Estimated by a model fitted to DFT

Pt(100) on Ag(111) / ML-r2SCAN+rVV10 / work per unit area to separate the interface into two free surfaces 3.13 J m⁻²
Cu3Au(110) on VRh3(111) / ML-r2SCAN+rVV10 / work per unit area to separate the interface into two free surfaces 3.47 J m⁻²
P4/mmm TiAl(001) on I4/mcm Cr5B3(112) / ML-r2SCAN+rVV10 / work per unit area to separate the interface into two free surfaces 5.43 J m⁻²
CrB4(100) on YMg(110) / ML-r2SCAN+rVV10 / work per unit area to separate the interface into two free surfaces 4.13 J m⁻²
PdTe(10-10) on CuInSe2(110) / ML-r2SCAN+rVV10 (remark: this method failed a lab check: work of separation) / work per unit area to separate the interface into two free surfaces 0.75 J m⁻²
P-6m2 MoC(10-10) on P63/mmc SrAgP(10-12) / ML-r2SCAN+rVV10 (remark: this method failed a lab check: work of separation) / work per unit area to separate the interface into two free surfaces 2.02 J m⁻²
Mg2Sn(110) on InOF(011) / ML-r2SCAN+rVV10 / work per unit area to separate the interface into two free surfaces 1.7 J m⁻²
Ag(111) on Pd7Se4(100) / ML-r2SCAN+rVV10 / work per unit area to separate the interface into two free surfaces 1.88 J m⁻²
Nb2GaC(0001) on SrAs(10-10) / ML-r2SCAN+rVV10 (remark: this method failed a lab check: work of separation) / work per unit area to separate the interface into two free surfaces 2.44 J m⁻²
BaNb4O6(001) on SrHg(100) / ML-r2SCAN+rVV10 / work per unit area to separate the interface into two free surfaces 1.48 J m⁻²
Pm-3m ZrIr3(111) on R-3 ZnSnF6(01-12) / ML-r2SCAN+rVV10 (remark: this method failed a lab check: work of separation) / work per unit area to separate the interface into two free surfaces 0.92 J m⁻²
Mg(0001) on NbPd3(112) / ML-r2SCAN+rVV10 / work per unit area to separate the interface into two free surfaces 2.72 J m⁻²
SrF2(111) on La2O2S(0001) / ML-r2SCAN+rVV10 / work per unit area to separate the interface into two free surfaces 1.27 J m⁻²
Pm-3m HoHg(100) on P213 PdGa(100) / ML-r2SCAN+rVV10 / work per unit area to separate the interface into two free surfaces 2.87 J m⁻²
TaB2(10-12) on CuMnAs(100) / ML-r2SCAN+rVV10 / work per unit area to separate the interface into two free surfaces 3.21 J m⁻²
NbRh3(110) on CuInS2(110) / ML-r2SCAN+rVV10 (remark: this method failed a lab check: work of separation) / work per unit area to separate the interface into two free surfaces 3.17 J m⁻²
Cu(001) on MgSiN2(100) (β-NaFeO2 structure) / ML-r2SCAN+rVV10 (remark: this method failed its lab check) / reversible work per unit area to separate the interface into two free surfaces 1.92 J m⁻²
Cr2AlC(0001) on Al(100) / ML-r2SCAN+rVV10 / work per unit area to separate the interface into two free surfaces 4.5 J m⁻²
P4/mmm TiAl(101) on Pnnm OsSb2(010) / ML-r2SCAN+rVV10 (remark: this method failed a lab check: work of separation) / work per unit area to separate the interface into two free surfaces 2.41 J m⁻²
CaBr2(110) on LiC(101) / ML-r2SCAN+rVV10 / work per unit area to separate the interface into two free surfaces 0.23 J m⁻²
LuIr2(111) on Pt2Ge(10-10) / ML-r2SCAN+rVV10 / work per unit area to separate the interface into two free surfaces 4.13 J m⁻²
Gd2BiO2(101) on InS(100) / ML-r2SCAN+rVV10 (remark: this method failed a lab check: work of separation) / work per unit area to separate the interface into two free surfaces 0.9 J m⁻²
P3121 AlPO4(0001) on P-3m1 CaMg2Bi2(0001) / ML-r2SCAN+rVV10 / work per unit area to separate the interface into two free surfaces 1.63 J m⁻²
SrGa4(112) on InAs(110) / ML-r2SCAN+rVV10 (remark: this method failed a lab check: work of separation) / work per unit area to separate the interface into two free surfaces 1.09 J m⁻²
Ti9Se2(010) on CaTiO3(010) / ML-r2SCAN+rVV10 (remark: this method failed a lab check: work of separation) / work per unit area to separate the interface into two free surfaces 2 J m⁻²
Rh2P(100) on NaCl(110) / ML-r2SCAN+rVV10 (remark: this method failed a lab check: work of separation) / work per unit area to separate the interface into two free surfaces 0.88 J m⁻²
Nb(110) in contact with GeO2(100) (rutile structure) / ML-r2SCAN+rVV10 (remark: this method failed a lab check: a work of adhesion's change between two substrates) / reversible work per unit area to separate the interface into two free surfaces 3.64 J m⁻²
Pnma CoB(001) on Fd-3m Si(111) / ML-r2SCAN+rVV10 (remark: this method failed a lab check: work of separation) / work per unit area to separate the interface into two free surfaces 3.53 J m⁻²
Pb(100) on ZnCO3(10-14) / ML-r2SCAN+rVV10 (remark: this method failed a lab check: work of separation) / work per unit area to separate the interface into two free surfaces 0.4 J m⁻²
CrB4(001) on rhombohedral LaAlO3(0001) / ML-r2SCAN+rVV10 (remark: this method failed a lab check: work of separation) / work per unit area to separate the interface into two free surfaces 1.48 J m⁻²
Th(111) on Ni3P(110) / ML-r2SCAN+rVV10 / work per unit area to separate the interface into two free surfaces 3.28 J m⁻²
Re(0001) in contact with LiCl(110) (rock salt structure) / ML-r2SCAN+rVV10 (remark: this method failed a lab check: a work of adhesion's change between two substrates) / reversible work per unit area to separate the interface into two free surfaces 0.5 J m⁻²